Estimates from a network trained on simulations

* amorphous 62.7ZrO2·16.9Y2O3·16.9SiO2·3.6Al2O3: ML-r2SCAN meta-GGA (remark: a learned potential made the glass) static dielectric constant 18.3
* amorphous Ca13Te87: ML-r2SCAN meta-GGA (remark: a learned potential made the glass) static dielectric constant 34.2
* amorphous Ge27Si5Te59Se9: ML-r2SCAN meta-GGA (remark: a learned potential made the glass) static dielectric constant 20.8
* amorphous Ge34Si12Se54: ML-r2SCAN meta-GGA (remark: a learned potential made the glass) static dielectric constant 14.4